Compound & Symmetry & Functional & Predicted minimum direct band gap with spin-orbit coupling [eV] \\
\hline
Rb3Bi2YS6 & C2/m & ML-HSE06 & 2.45 \\